Learned estimates of DFT results for materials that may not exist:

## HgGa2Se2 [R-3m]
ML-DD-RSH-CAM with spin-orbit coupling results
predicted energy gap: 1.9 eV

## PrK₂SbS₄ [Cm]
ML-DFT-HSE06 results
remark: 4f levels left out
predicted energy gap: 2.1 eV